Surrogate-model predictions

wurtzite ZnO, 1NN complex of As at a site normally held by Zn with the Zn interstitial | ML-predicted HSE06 | fixed-charge binding energy (q = +2): 0.08 eV
monoclinic ZrO2, substitutional Ti on the Zr site in the first coordination shell of Si at a site normally held by O | ML-HSE06 | complex binding energy with E_F at the conduction band's bottom: 0 eV
wurtzite AlN, Hf_Al substitution next to tin on the aluminum site | ML-estimated HSE06 | Fermi-level-dependent binding energy at the valence band's top: -0.56 eV
fluorite CaF2, nearest-neighbour configuration of Si substituting for Ca and an interstitial Be atom | ML-estimated HSE06 | binding energy of the neutral pair: 1.99 eV
α-quartz SiO2, As on Si's site next to interstitial N | surrogate HSE06 | pair binding energy (As_Si(+1) + N_i(-1) → As_Si–N_i(0)): 2.57 eV
hexagonal La₂O₃, iron substitutional on lanthanum neighboring vanadium at an interstitial site | ML-predicted hybrid DFT (HSE06) | complex binding energy (neutral pair from neutral constituents, isolated defects minus complex): 2.8 eV
zinc-blende GaAs, Fe at a Ga site next to an In_Ga substitution | estimated HSE06 | complex binding energy, Fe_Ga(0) + In_Ga(0) → Fe_Ga–In_Ga(0): 0.04 eV
monoclinic HfO2, Ta substituting for Hf beside a Nb atom occupying a Hf site | ML-HSE06 | pair binding energy at total charge -2: -0.07 eV
BN [F-43m], W occupying one B site as a nearest neighbour of a single Sb atom replacing B | ML-HSE06 | binding energy (attraction positive) for Sb_B(+1) + W_B(+1) → Sb_B–W_B(+2): 0.24 eV
diamond cubic Si [Fd-3m], interstitial Cu next to interstitial N | ML-HSE06 | binding energy (positive if they attract) (between neutral defects): 1.65 eV
4H-SiC, B on C's site next to interstitial K | estimated HSE06 | charge-neutral pair binding energy: 3.38 eV
periclase (MgO), Lu on Mg's site next to Sc on Mg's site | ML-predicted HSE06 | neutral binding energy: 0.6 eV
zinc-blende GaP, Al_Ga-Ca_Ga complex | surrogate HSE06 | binding energy of the pair in charge state -1: 0.02 eV
crystalline InGaZnO4, with Ga and Zn ordered in rows, La_In-Si_Zn complex | estimated HSE06 | binding energy of the neutral pair: 0.13 eV
α-quartz GeO2 [P3121], first-neighbour pair formed by Mg on the Ge sublattice and Ti substituting for Ge | estimated HSE06 | binding energy (positive if they attract) (Mg_Ge(-2) + Ti_Ge(0) → Mg_Ge–Ti_Ge(-2)): 0.19 eV
sapphire (Al2O3), copper on the aluminum site paired with titanium at an aluminum site | estimated HSE06 | binding energy (positive if they attract) (Cu_Al(+1) + Ti_Al(+1) → Cu_Al–Ti_Al(+2)): -0.16 eV
ZrSiO4 [I41/amd], Fe occupying one Si site directly beside one Al atom in place of a host Zr atom | estimated HSE06 | charge-neutral pair binding energy: 1.19 eV
bulk 2H-WS2, Re atom occupying a W site beside Cu on the W site | ML-HSE06 | binding energy (positive if they attract) (between neutral defects): 1.46 eV
monoclinic Ga2O3, complex of lanthanum at a gallium site and a hydrogen atom at an interstitial site | estimated HSE06 | energy lowering upon pairing, La_Ga(0) + H_i(+1) → La_Ga–H_i(+1): 0.18 eV
rutile SnO2 [P42/mnm], complex of the S-on-O substitution and the Li-on-Sn substitution at nearest-neighbour separation | ML-predicted HSE06 | binding energy of the complex formed via Li_Sn(-1) + S_O(+2) → Li_Sn–S_O(+1): 4.74 eV
β-Si3N4, Ge occupying one Si site in the first coordination shell of one S atom in place of a host N atom | ML-estimated HSE06 | binding energy associated with Ge_Si(-2) + S_N(-1) → Ge_Si–S_N(-3): 0.4 eV
cubic In2O3, H_i-Li_i pair | ML-predicted HSE06 | binding energy (positive if they attract) (H_i(+1) + Li_i(+1) → H_i–Li_i(+2)): -0.22 eV
sphalerite-type CdTe, Fe replacing a Cd atom next to In on the Cd site | ML-estimated HSE06 | binding energy (positive if they attract) (Fermi level at the valence band's top): 0.02 eV
zinc-blende BAs, Si at a site normally held by B next to Nb substituting for B | ML-predicted HSE06 | energy released by the reaction Nb_B(+1) + Si_B(+1) → Nb_B–Si_B(+2): -0.29 eV